# Output of a DFT surrogate (not first-principles results)

Task: estimate the ML-r²SCAN result for the (110) surface of NaDyO2 in Pna21 (remark: 4f levels left out).
Answer: valence band maximum below the vacuum level 3.92 eV

Q: What does ML-r2SCAN+rVV10 give for the (110) surface of AlSb in F-43m?
A: The valence band maximum below the vacuum level is 5.10 eV.

Q: What does ML-r²SCAN give for the (10-1) surface of Al3IrO6 in C2?
A: The valence band maximum below the vacuum level is 5.15 eV.

Task: estimate the ML-r²SCAN result for the (010) surface of SnSi2N2 in Cmc21.
Answer: valence band maximum below the vacuum level 4.83 eV

Task: estimate the ML-r²SCAN result for the (100) surface of MgP4O6Cl10 in P-1.
Answer: valence band maximum below the vacuum level 7.81 eV

Q: What does ML-r²SCAN give for the (101) surface of Mg6Ti3Ge24N40 in Cc?
A: The valence band maximum below the vacuum level is 5.24 eV.

Task: estimate the ML-r2SCAN+rVV10 result for the (010) surface of AgBeGaSe3 in Cc.
Answer: valence band maximum below the vacuum level 5.85 eV

Q: What does ML-r²SCAN give for the (010) surface of KCu2VSe4 in Ama2?
A: The valence band maximum below the vacuum level is 4.38 eV.

Task: estimate the ML-r2SCAN+U+rVV10 result for the (110) surface of CuP2O4 in P42/mbc.
Answer: valence band maximum below the vacuum level 6.39 eV

Task: estimate the ML-r²SCAN result for the (13-1) surface of BaSnNbN3 in C2.
Answer: valence band maximum below the vacuum level 3.48 eV

Task: estimate the ML-r2SCAN+rVV10 result for the (10-12) surface of BSF in P-3m1.
Answer: valence band maximum below the vacuum level 6.96 eV

Task: estimate the ML-r2SCAN+rVV10 result for the (101) surface of BeCdGe2As4 in I-4.
Answer: valence band maximum below the vacuum level 5.02 eV

Q: What does ML-r2SCAN+rVV10 give for the (011) surface of La2YO2P3 in Pnma?
A: The valence band maximum below the vacuum level is 3.55 eV.

Task: estimate the ML-r2SCAN+rVV10 result for the (110) surface of Ho3GaS6 in Cmc21 (remark: 4f levels left out).
Answer: valence band maximum below the vacuum level 5.75 eV

Q: What does ML-r2SCAN+rVV10 give for the (30-1) surface of LaY3Te6 in P21/m?
A: The valence band maximum below the vacuum level is 5.43 eV.

Q: What does ML-r2SCAN+rVV10 give for the (011) surface of C5H12GaN in Pmma?
A: The valence band maximum below the vacuum level is 5.10 eV.

Q: What does ML-r2SCAN+rVV10 give for the (31-1) surface of K2LiSb3O9 in C2/c?
A: The valence band maximum below the vacuum level is 6.02 eV.

Task: estimate the ML-r²SCAN result for the (010) surface of Zr4SO7 in P1.
Answer: valence band maximum below the vacuum level 6.61 eV

Task: estimate the ML-r²SCAN result for the (0001) surface of SrTl2P2 in P63/mmc.
Answer: valence band maximum below the vacuum level 4.37 eV

Task: estimate the ML-r2SCAN+rVV10 result for the (101) surface of Ga2GeS in I-42d.
Answer: valence band maximum below the vacuum level 5.01 eV

Task: estimate the ML-r²SCAN result for the (11-20) surface of SmMoN3 in R3c (remark: 4f levels left out).
Answer: valence band maximum below the vacuum level 5.61 eV

Q: What does ML-r2SCAN+rVV10 give for the (102) surface of Cd2OTe in I-42d?
A: The valence band maximum below the vacuum level is 5.50 eV.

Task: estimate the ML-r2SCAN+rVV10 result for the (10-1) surface of CaS2 in C2/c.
Answer: valence band maximum below the vacuum level 5.22 eV

Task: estimate the ML-r²SCAN result for the (10-1) surface of ZrSi11N16 in Pm.
Answer: valence band maximum below the vacuum level 5.45 eV